Estimates, from a fitted model

compound | ML-estimated band gap [electronvolts]
Ga1.28Fe0.72O3: 2.5
Br1 Sb1 Te1: 1.4
Ag1 Bi1 S4 Zr1: 1.3
Ge1 Sb2 Zn1: 0.54
Al2 Ge3 Mg3 O12: 5.9
Ba2 Fe1 O5 Sb1: 1.7
Cr2Ta2O11 (R-3m): 2.1
Zr₁.₃₃Ta₀.₆₇N₃.₀₃O₀.₁₂: 1.8
La₈Ta₆.₃Nb₀.₇S₂₂: 0.64
Sr₀.₉₂Mg₀.₀₈TiO₃: 3.2
Be3 Gd2 S6: 3.0
Cd2 Ga1 Nb1 O6 (Cmc2₁, orthorhombic): 3.5
H₄PbC₃B₃S₂ (P2₁/c, monoclinic): 2.3
Zn₀.₉₇Ca₀.₀₃O: 3.3
Ge2Lu2Te2Se3: 0.8
Fe₂Si₀.₈₅Sn₀.₁₅S₄: 1.2